# Estimates from a network trained on simulations for possibly hypothetical materials

We ran ML-r2SCAN meta-GGA on YPtP (P-6m2) and found that its ω_p is 4.3 eV.

When HgMo6S8 (R-3) is calculated with ML-r2SCAN meta-GGA, the ω_p is 1.6 eV.

We ran ML-r2SCAN meta-GGA on Hf2Pt4Au3 (C2/m) and found that its ω_p is 3.8 eV.

When Au₂Mg₂Pt (P4/mbm) is calculated with ML-r2SCAN meta-GGA, the ω_p is 6.1 eV.

When Hf3CuGa3 (C2/m) is calculated with ML-r2SCAN meta-GGA, the ω_p is 2.9 eV.

When Pt2GaGe2 (P63/mmc) is calculated with ML-r2SCAN meta-GGA, the ω_p is 5.9 eV.

We ran ML-r2SCAN meta-GGA on PtSb₂Y₂ (R3m) and found that its ω_p is 1.3 eV.

We ran ML-r2SCAN meta-GGA on LiPdRuSb (R3̄) and found that its ω_p is 3.6 eV.

When Ba₂Pd₃Sn (Fmmm) is calculated with ML-r2SCAN meta-GGA, the ω_p is 3.0 eV.

When SrGaSn5 (P1) is calculated with ML-r2SCAN meta-GGA, the ω_p is 3.7 eV.

We ran ML-r2SCAN meta-GGA on CuInPdSc (F4̄3m) and found that its ω_p is 5.2 eV.

When Ta5Ru6Pd (Immm) is calculated with ML-r2SCAN meta-GGA, the ω_p is 2.8 eV.

We ran ML-r2SCAN meta-GGA on AsCu₃O₆ (P1̄) and found that its ω_p is 0.5 eV.

We ran ML-r2SCAN meta-GGA on Cu₄Ga₃NiSc₂ (P6̄) and found that its ω_p is 4.3 eV.

We ran ML-r2SCAN meta-GGA on Sr2Pd4InAl (P-3m1) and found that its ω_p is 5.5 eV.

When Co₇Ga₁₈MnRh₁₂ (P2₁/c) is calculated with ML-r2SCAN meta-GGA, the ω_p is 3.2 eV.

We ran ML-r2SCAN meta-GGA on Ba2Ti2Nb8CoMo5 (Pm) and found that its ω_p is 2.8 eV.

We ran ML-r2SCAN meta-GGA on Cs₅Sn₁₉ (I4/m) and found that its ω_p is 1.9 eV.

We ran ML-r2SCAN meta-GGA on AgAl₃Ba₂Zn₄ (P4̄m2) and found that its ω_p is 4.2 eV.

We ran ML-r2SCAN meta-GGA on PtTiZr₂ (P4/mmm) and found that its ω_p is 3.3 eV.

We ran ML-r2SCAN meta-GGA on Cu₂Ga₄Sc₃ (C2/m) and found that its ω_p is 3.7 eV.

We ran ML-r2SCAN meta-GGA on CuMo₈Rh₁₆Y₄Zn₃ (I4/m) and found that its ω_p is 2.7 eV.

When AuBa₂Sn₂Zn (P6̄m2) is calculated with ML-r2SCAN meta-GGA, the ω_p is 3.0 eV.

We ran ML-r2SCAN meta-GGA on Pd3Bi2Sb (Cmcm) and found that its ω_p is 5.6 eV.